| Compound | Space group | Case | Theory | Remark | Result |
|---|---|---|---|---|---|
| Ag3Y–a-SiO2 interface | - | - | ML-DFT (r2SCAN) | a learned potential made the glass | unrelaxed work of separation 1.16 J/m² |
| Pt5In | #65 | - | ML-DFT (r2SCAN) | - | estimated band gap 0.00 eV |
| YPS4 homobilayer | - | - | ML-r2SCAN+rVV10 | this method failed a lab check | work of separation 0.217 J/m² |
| Y12HfV5Ag3Rh3 | #15 | (001)-oriented surface | ML-DFT (r2SCAN) | - | surface energy 1.17 J/m² |
| ScSbO3 | #33 | neutral antimony-site vacancy, Sb-rich regime | ML-DFT (r2SCAN) | - | formation energy 4.65 eV |
| AuAl2(111)–1L PtS2 interface | - | - | ML-r2SCAN+rVV10 | - | unrelaxed work of separation 1.14 J/m² |
| FeNb5O14 | #1 | - | ML-hybrid DFT (HSE06) | - | electronic permittivity 5.07 |
| Ca4Mg2SnTe6Se | #1 | - | ML-hybrid DFT (HSE06) | - | electronic permittivity 7.09 |
| BaW5O8 | P4/m | - | ML-DFT (r2SCAN) | - | shear modulus 102 GPa |
| Pd3Al | #127 | (110)-oriented surface | ML-DFT (r2SCAN) | - | work function 4.54 eV |
| CsFr2Pb2Cl7 | #139 | - | ML-r2SCAN+rVV10 | - | electron effective mass 0.39 electron masses |
| hafnium germanium tantalum oxide glass (Hf0.45Ge0.36Ta0.19O2.095) | - | - | ML-r2SCAN+rVV10 | a learned potential made the glass | Young's modulus 98 GPa |